The following values are all machine-learning estimates of the named functional's results, rather than calculations or measurements. Some random noise has been added.

Going by surrogate hybrid DFT (HSE06), the pair stabilization energy (energy saved by combining two neutral defects into a neutral complex) for an added B atom on top of the layer taken up by a vacant S site in monolayer MoS2 should be about 3.7 eV.
The surrogate hybrid DFT (HSE06) value of the binding energy (positive if they attract) (between neutral defects) for a Mg–Zn defect pair (Mg_{Ga}–Zn_{Ga}) in zinc-blende GaP is about 0.74 eV.
The binding energy of the complex (neutral defects, energy released on pairing) that surrogate hybrid DFT (HSE06) assigns to a pair made of a Bi dopant on a Hf site and a Pd interstitial defect in ferroelectric orthorhombic hafnium(IV) oxide is about 1.9 eV.
In surrogate hybrid DFT (HSE06), the binding energy (positive if they attract) (between neutral defects) associated with the (As(Y) + Se(O)) complex in cubic yttria (Ia-3) is 1.1 eV.
Result for Sc at an interstitial site neighboring H at an interstitial site in zircon-type HfSiO4, surrogate hybrid DFT (HSE06) level, E_bind (neutral defects, energy cost of separating the pair): 1.13 eV.
Going by surrogate hybrid DFT (HSE06), the pair binding energy for neutral defects (energy released on pairing) for interstitial F next to interstitial vanadium in HfO2 (Pca21) should be 4.7 eV.
The surrogate hybrid DFT (HSE06) functional places the binding energy (> 0 is attractive) for neutral pair from neutral constituents for the complex formed by a chlorine atom occupying an arsenic lattice site and a tellurium atom occupying an arsenic lattice site (Cl_{As}–Te_{As}) in zinc-blende BAs at about 0.6 eV.
Method: surrogate hybrid DFT (HSE06); property: binding energy (neutral pair from neutral constituents, isolated defects minus complex); structure: a Co interstitial paired with a vanadium interstitial in hafnon (hafnium silicate); value: 1.2 eV.
For a pair made of an O atom occupying an As lattice site and a S atom occupying an As lattice site in zinc-blende boron arsenide, the association energy for neutral defects (> 0 is attractive) at the surrogate hybrid DFT (HSE06) level of theory is 1.41 eV.
Q: What is the surrogate hybrid DFT (HSE06) binding energy (neutral pair from neutral constituents, positive if bound) for the Mg-Si pair (MgGe–SiGe) in rutile GeO2? A: about 0.6 eV.
As for the Cu-on-Te substitution directly beside one Sc atom adsorbed on the sheet in monolayer MoTe2, the binding energy (neutral pair relative to its separate neutral parts, positive if bound) with surrogate hybrid DFT (HSE06) comes out at 1.5 eV.
The predicted binding energy (positive if they attract) (between neutral defects) for the F-O pair (F(O)–Oᵢ) in o-hafnia (Pca2₁, #29), using surrogate hybrid DFT (HSE06), is 3.9 eV.
The surrogate hybrid DFT (HSE06) number for the binding energy (positive if they attract) (between neutral defects) of Au on Cd's site next to La on Cd's site in zinc-blende CdTe (F-43m) is about 2.0 eV.
Based on surrogate hybrid DFT (HSE06), the binding energy (positive if they attract) (between neutral defects) for a Si atom occupying a N lattice site paired with interstitial Ti in alpha-gallium nitride is estimated at 3.9 eV.
[surrogate hybrid DFT (HSE06)] The E_bind (neutral defects, positive means attraction) for the Sc-Ru pair (Sc(Zn)–Ru(i)) in zinc telluride (ZnTe) (F-43m) is 0.9 eV.
